These calculated values have been blurred a little, so none is exact.

Approximate DFT-r2SCAN puts the transition level ε(+/0) measured from the VBM for the N-H pair (N_P–H_i) in cubic InP (F-43m, cubic) at 0.81 eV.
Within approximate DFT-HSE06, the transition level ε(+/0) measured from the VBM for C on O's site next to N on O's site in HfZrO4 (Pc, an ordered alloy) (remark: a level of C_O–N_O may be missing) comes to about 3.5 eV.
Estimated transition level ε(-/2-) measured from the VBM for Mg on Al's site next to N on O's site in θ-Al2O3 (C2/m) (approximate PBE0): 3.7 eV.
Density functional theory with approximate DFT-r2SCAN puts the transition level ε(0/-) measured from the VBM for the S-Ta pair (S_O–Ta_Hf) in monoclinic HfO2 (P21/c, monoclinic) (remark: a level of S_O–Ta_Hf may be missing) at about 3.48 eV.
Question: For F on O's site next to a vacancy of O in HfZrO4 (Pc, an ordered alloy), what is the transition level ε(2+/+) measured from the VBM in approximate DFT-r2SCAN? Answer: 3.20 eV.
